Surrogate-model predictions

We ran ML-predicted r²SCAN+rVV10 on Pm-3n Mo3Ge(111) on P213 PtAl(111) and found that its work of separation W_sep is 4.35 J/m².
When HfW2(110) (Fd-3m) on Ti2GaC(10-10) (P6_3/mmc) is calculated with ML-predicted r²SCAN+rVV10, the work of separation W_sep is 3.81 J/m².
When TaIr3(111) (Pm-3m) on titanium(10-10) (P6_3/mmc) is calculated with ML-predicted r²SCAN+rVV10, the work of separation W_sep is 5.32 J/m².
When Os(0001) on LaGaO3(120) (orthorhombic perovskite structure) is calculated with ML-predicted r²SCAN+rVV10 (remark: this method failed a lab check: a work of adhesion's change between two substrates), the work of separation W_sep is 1.46 J/m².
We ran ML-predicted r²SCAN+rVV10 on Pm-3m SrTl(111) on I4/mcm Ta2Ni(110) and found that its work of separation W_sep is 2.56 J/m².
We ran ML-predicted r²SCAN+rVV10 on scandium monogermanide (001) (Cmcm) on molybdenum monocarbide (10-10) (P-6m2) and found that its work of separation W_sep is 3.09 J/m².
We ran ML-predicted r²SCAN+rVV10 on zirconium monogermanide (001) (Pnma) on iron(100) (Im-3m) and found that its work of separation W_sep is 2.94 J/m².
When the calcium oxide (110) (rock salt type)/Al3Sc(111) interface is calculated with ML-predicted r²SCAN+rVV10 (remark: this method failed a lab check: a work of adhesion's change between two substrates), the work of separation W_sep is 1.88 J/m².
We ran ML-predicted r²SCAN+rVV10 on the germanium dioxide (110) (rutile structure)/yttrium(0001) interface (remark: this method failed a lab check: a work of adhesion's change between two substrates) and found that its work of separation W_sep is 4.61 J/m².
We ran ML-predicted r²SCAN+rVV10 on NdHg(100) (Pm-3m) on cobalt(0001) (P6_3/mmc) and found that its work of separation W_sep is 3.3 J/m².
We ran ML-predicted r²SCAN+rVV10 on Co2MnGe(100) (Fm-3m) on dysprosium dihydride (110) (Fm-3m) and found that its work of separation W_sep is 2.72 J/m².
When Cmcm YGe3(001) on Fm-3m Al(111) is calculated with ML-predicted r²SCAN+rVV10, the work of separation W_sep is 1.61 J/m².
When copper indium oxide (01-12) (R-3m) on yttrium indium oxide (10-10) (P6_3cm) is calculated with ML-predicted r²SCAN+rVV10, the work of separation W_sep is 1.16 J/m².
When CaAgP(0001) (P-62m) on rubidium hexachloroplatinate (111) (Fm-3m) is calculated with ML-predicted r²SCAN+rVV10, the work of separation W_sep is 0.94 J/m².
We ran ML-predicted r²SCAN+rVV10 on Fm-3m Ni(100) on Im-3m W(111) and found that its work of separation W_sep is 4.66 J/m².
When sodium chloride (110) (Fm-3m) on rubidium tetrachlorozincate (001) (Pnma) is calculated with ML-predicted r²SCAN+rVV10, the work of separation W_sep is 0.38 J/m².
We ran ML-predicted r²SCAN+rVV10 on Nb3Pt(110) (Pm-3n) on yttrium dodecaboride (110) (Fm-3m) and found that its work of separation W_sep is 5.2 J/m².
When Pm-3m MgAu(100) on Ibam V6Si5(110) is calculated with ML-predicted r²SCAN+rVV10, the work of separation W_sep is 2.47 J/m².
When Pm-3n Mo3Si(111) on P63/mmc Hf3Al3C5(0001) is calculated with ML-predicted r²SCAN+rVV10, the work of separation W_sep is 3.8 J/m².
We ran ML-predicted r²SCAN+rVV10 on Ti6O(0001) (P-31c) on terbium nitride (100) (Fm-3m) (remark: this method failed a lab check: work of separation) and found that its work of separation W_sep is 3.34 J/m².
When Co(0001) on HfO2(100) (polar orthorhombic hafnia structure) is calculated with ML-predicted r²SCAN+rVV10 (remark: this method failed a lab check: a work of adhesion's change between two substrates), the work of separation W_sep is 1.44 J/m².
We ran ML-predicted r²SCAN+rVV10 on P63mc MgTe(11-20) on I41/a SrMoO4(001) and found that its work of separation W_sep is 0.7 J/m².
When Ti5Si4(100) (P4_12_12) on TlErS2(0001) (R-3m) is calculated with ML-predicted r²SCAN+rVV10 (remark: this method failed a lab check: work of separation), the work of separation W_sep is 1.14 J/m².
We ran ML-predicted r²SCAN+rVV10 on niobium(111) (Im-3m) on CaGa2As2(10-14) (R-3m) (remark: this method failed a lab check: work of separation) and found that its work of separation W_sep is 2.42 J/m².
We ran ML-predicted r²SCAN+rVV10 on FeNi3(111) (Pm-3m) on yttrium hexaboride (111) (Pm-3m) and found that its work of separation W_sep is 3.12 J/m².
We ran ML-predicted r²SCAN+rVV10 on SrSn(001) (Cmcm) on SrCaSi(001) (Pnma) (remark: this method failed a lab check: work of separation) and found that its work of separation W_sep is 0.92 J/m².
When P-3m1 Ta2C(0001) on I4/mmm HfH2(112) is calculated with ML-predicted r²SCAN+rVV10, the work of separation W_sep is 3.15 J/m².
When thulium(0001) (P6_3/mmc) on TaNi2(001) (I4/mmm) is calculated with ML-predicted r²SCAN+rVV10, the work of separation W_sep is 4.1 J/m².
When Co2MnGa(100) (Fm-3m) on AlGaAs2(001) (P-4m2) [zincblende (100)] is calculated with ML-predicted r²SCAN+rVV10 (remark: this method failed a lab check: work of separation), the work of separation W_sep is 2.36 J/m².
We ran ML-predicted r²SCAN+rVV10 on niobium phosphide (001) (I4_1md) on LaRh(111) (Cmcm) and found that its work of separation W_sep is 2.95 J/m².
We ran ML-predicted r²SCAN+rVV10 on NiAl(110) on BeO(10−10) (wurtzite structure) (remark: this method failed a lab check: a work of adhesion's change between two substrates) and found that its work of separation W_sep is 0.74 J/m².
When YNi2(110) (Fd-3m) on Ni3Sn4(20-1) (C2/m) is calculated with ML-predicted r²SCAN+rVV10, the work of separation W_sep is 3.24 J/m².